Learned estimates of DFT results for known or invented materials (not first-principles results).

ML-r2SCAN+rVV10 run on Al1 S3 Sn1 [P-31m] finished: isotopically pure average lattice thermal conductivity at 300 K (r2SCAN, BTE) = 6 W m⁻¹ K⁻¹
an ML model of a dielectric-dependent hybrid + SOC run on K0.5Na0.5NbO3/NaTaO3 on LaScO3(001) (remark: this method failed a lab check) finished: band offset VBM(K0.5Na0.5NbO3) − VBM(NaTaO3) = 0.3 eV
ML-r2SCAN meta-GGA run on ScMn3FeSiPd [P4/nmm], (001) surface finished: WF = 3.8 eV
ML-r2SCAN+rVV10 with HSE06 band edges run on TiS2(0001)/RbLuSe2(0001) finished: band offset VBM(TiS2) − VBM(RbLuSe2) = -0.3 eV